Surrogate-model predictions

When interstitial Cu next to interstitial F in monoclinic HfO2 is calculated with ML-predicted HSE06, the binding energy at E_F = the host's own trapped hole's level is -0.32 eV.
We ran ML-HSE06 on Mo on Ga's site next to P on O's site in β-Ga2O3 and found that its neutral binding energy is 1.47 eV.
We ran surrogate HSE06 on the Li_i defect as a nearest neighbour of the C monovacancy in 4H-SiC and found that its charge-neutral pair binding energy is 2.78 eV.